Approximate values from a learned model for known or invented materials (not calculations).

| Compound | Symmetry | Theory | Absorption cross section per unit volume of a small sphere in water from 700 to 1350 nm [μm²/μm³] |
|---|---|---|---|
| GaW2 | Fd-3m, No. 227 | ML-r²SCAN | 4.12 |
| AuLa2Rh2 | Immm, No. 71 | ML-r²SCAN | 5.53 |
| La3Pt4Pd2 | C2/m | ML-r²SCAN | 5.64 |
| NiPdAuZn | Pmmm | ML-r²SCAN | 4.65 |
| Au7BaMn12Si3Sn9 | C2/m, No. 12 | ML-r²SCAN | 4.46 |
| Cr4LaS10SrTi9 | Pmc2_1, No. 26 | ML-r²SCAN | 4.79 |
| Al4Ba3Ru2 | C2/m, No. 12 | ML-r²SCAN | 6.96 |
| AgCd3Mg6Pt8 | P-1, No. 2 | ML-r²SCAN | 4.96 |